Approximate values from a learned model.

TlAu2K3Sb2 (space group Pm, no. 6) by ML-r²SCAN+rVV10 => predicted min. direct gap (incl. SOC) 0.62 eV
Hf2KNa3Se6 (space group Fdd2, no. 43) by ML-r2SCAN => predicted min. direct gap (incl. SOC) 1.95 eV
AgNa2SbS4 (space group P21/c, no. 14) by ML-HSE06 => predicted min. direct gap (incl. SOC) 2.25 eV
HfLa3Li3S8 (space group R-3m, no. 166) by ML-HSE06 => predicted min. direct gap (incl. SOC) 2.68 eV
AsP3SeI4O3 (space group P-4m2, no. 115) by ML-r²SCAN+rVV10 => predicted min. direct gap (incl. SOC) 1.51 eV
Au2ZnF8 (space group P21/c, no. 14) by ML-GW (G0W0@r²SCAN) => predicted min. direct gap (incl. SOC) 5.38 eV
NbAgCl6 (space group R-3, no. 148) by ML-r²SCAN+rVV10 => predicted min. direct gap (incl. SOC) 1.52 eV
Sn4Fe2GeCl12F4 (space group P21/c, no. 14) by ML-HSE06 => predicted min. direct gap (incl. SOC) 3.54 eV
ScTlRb2F6 (space group Fm-3m, no. 225) by ML-HSE06 => predicted min. direct gap (incl. SOC) 5.97 eV
Pb2TlNaCl6 (space group R3, no. 146) by ML-HSE06 => predicted min. direct gap (incl. SOC) 3.36 eV
AgYHgGeSe4 (space group I-4) by ML-HSE06 => predicted min. direct gap (incl. SOC) 1.18 eV
RhCdTlF6 (space group P-31c, no. 163) by ML-r2SCAN => predicted min. direct gap (incl. SOC) 2.46 eV